| Formula | Functional | Valence band discontinuity ΔEv (positive if higher in Ba2Bi2O5) [eV] |
|---|---|---|
| P21/c Ba2Bi2O5(100) on Fm-3m MgSe(100) | ML-r2SCAN+rVV10 with HSE06 band edges | -0.9 |